Output of a DFT surrogate for real and hypothetical materials (not simulated directly)

Crystal	Functional	Interface energy per unit area [J/m^2]
HfSi on Ga2AsP(110)	ML-r2SCAN	0.87